Estimates, from a fitted model

ML-estimated static dielectric constant ε_s:
I<sub>9</sub>Rb<sub>5</sub>Sn<sub>2</sub>: 11.0
Sr<sub>6</sub>Mg<sub>6</sub>ZnSi<sub>6</sub>O<sub>25</sub>: 8.7
GdCrRh<sub>4</sub>O<sub>9</sub>: 13.5
Bi<sub>0.47</sub>Y<sub>0.53</sub>VO<sub>4</sub>: 23.6
Pnma GdCrSe3: 19.6
Bi<sub>0.75</sub>Au<sub>0.25</sub>I: 25.6
Pbcn YbTiTaS6: 36.0
Ta<sub>2</sub>Sr<sub>3</sub>ZnO<sub>9</sub>: 32.2
KBi<sub>2</sub>Sb<sub>3</sub>O<sub>11</sub>: 19.4
RbCsTiS<sub>3</sub>: 13.1
Ca<sub>5</sub>Nb<sub>4</sub>O<sub>15</sub>: 39.7
monoclinic MnI<sub>4</sub> (#13): 6.5
HoDyO<sub>3</sub>: 18.7
Ba<sub>5</sub>Nb<sub>2</sub>As<sub>2</sub>O<sub>15</sub>: 15.6
Ca<sub>4</sub>CoB<sub>3</sub>O<sub>10</sub>: 10.0
YbSeO<sub>3</sub>: 11.1
Pbcn B2Mo3O12: 7.8
technetium triiodide: 6.9
lithium chlorate: 5.7
LiNd<sub>2</sub>NbO<sub>6</sub>: 26.2
lead bromide iodide: 28.3
H2ZrTeO6: 16.3
hexagonal SrSn(GeS<sub>3</sub>)<sub>3</sub> (#188): 10.7
Ba<sub>2</sub>GdNbGa<sub>0.0064</sub>Ce<sub>0.0096</sub>O<sub>6.032</sub>: 44.4